# Values estimated by a neural network for known or invented materials (not first-principles results)

Calculations on a Sb-for-Sn substitution (Sb_Sn) in Mg2SnSiAs4 (I-4, no. 82) (Δμ at the growth limit of lowest defect ΔHf) with ML-r2SCAN with HSE06 band edges (remark: further charges may be stable) yield a formation energy with Fermi level in mid gap of 0.81 eV.
Calculations on S vacancy in Al2Ag2Po2SeS (I-4) (in the growth that favours it most) with ML-r2SCAN with HSE06 band edges (remark: further charges may be stable) yield a formation energy with Fermi level in mid gap of 1.44 eV.
With an ML model of the study of a defect (r2SCAN, against HSE06's band edges), we obtain for a Co-for-Cd substitution (Co_Cd) in CdZnS2 (cadmium zinc sulfide) (P-4m2, no. 115) (remark: further charges may be stable) a defect's formation energy in mid-gap, under the growth that favours it of 0.09 eV.
With an ML model of the study of a defect (r2SCAN+rVV10, against HSE06's band edges), we obtain for O on N's site in MgGeN2 (Pna21) (remark: further charges may be stable) a defect's formation energy in mid-gap, under the growth that favours it of 1.33 eV.
With ML-r2SCAN with HSE06 band edges, we obtain for interstitial O in Ba2GeO4 (I-42d) (in the growth that favours it most) (remark: further charges may be stable) a formation energy with Fermi level in mid gap of 1.62 eV.
With ML-r2SCAN with HSE06 band edges, we obtain for Mo on As's site in Ba3(AsO4)2 (R-3m) (in the growth that favours it most) (remark: further charges may be stable) a formation energy with Fermi level in mid gap of -0.61 eV.
With ML-r2SCAN+rVV10 with HSE06 band edges, we obtain for an Ag vacancy (V_Ag) in AgGa3Sb2Se2 (P-4m2, no. 115) (Δμ at the growth limit of lowest defect ΔHf) (remark: further charges may be stable) a formation energy with Fermi level in mid gap of 0.21 eV.
Calculations on Pt in an interstitial position (Pt_i) in CsNbV2O8 (cesium niobium vanadium oxide) (I-4m2, no. 119) with an ML model of the study of a defect (r2SCAN, against HSE06's band edges) (remark: further charges may be stable) yield a defect's formation energy in mid-gap, under the growth that favours it of 0.55 eV.